Surrogate-model predictions

{"compound": "wurtzite AlN", "system": "substitutional phosphorus on the aluminum sublattice beside magnesium substituting for aluminum", "method": "ML-HSE06", "remark": "shallow levels aren't counted", "transition level above valence band (+1/-1) [eV]": 4.4}
{"compound": "4H-SiC", "system": "extra O atom between lattice sites and a single Bi atom replacing Si side by side", "method": "ML-predicted HSE06", "remark": "shallow levels aren't counted", "+1/-1 level, VBM-referenced [eV]": 1.9}
{"compound": "diamond cubic Si", "system": "V_Si defect directly beside one C atom in an interstitial position", "method": "ML-HSE06", "remark": "shallow levels aren't counted", "thermodynamic +1/0 level above the valence band [eV]": 0.27}
{"compound": "beta-Ga2O3", "system": "Mo on the Ga sublattice paired with Nb occupying one Ga site at nearest-neighbour distance", "method": "ML-predicted HSE06", "remark": "shallow levels aren't counted", "transition level above valence band (+1/0) [eV]": 3.65}
{"compound": "monoclinic HfO2", "system": "As occupying one Hf site adjacent to an empty Hf lattice site", "method": "surrogate HSE06", "remark": "shallow levels aren't counted", "ε(-3/-5) − E_V [eV]": 4.21}
{"compound": "monoclinic ZrO2", "system": "interstitial Fe next to interstitial H", "method": "ML-predicted HSE06", "remark": "shallow levels aren't counted", "E(0/-1) − E_VBM [eV]": 4.2}
{"compound": "cubic diamond (C)", "system": "P_C-H_i pair", "method": "surrogate HSE06", "remark": "shallow levels aren't counted", "+2/+1 ionization level above the VBM [eV]": 0.53}
{"compound": "α-Al2O3", "system": "Mo_Al-Y_Al complex", "method": "ML-predicted HSE06", "remark": "shallow levels aren't counted", "-1/-2 thermodynamic level (from VBM) [eV]": 7.44}
{"compound": "wurtzite GaN", "space_group": "P63mc", "system": "vacancy of Ga next to interstitial Cr", "method": "ML-HSE06", "remark": "shallow levels aren't counted", "-1/-2 ionization level above the VBM [eV]": 3.12}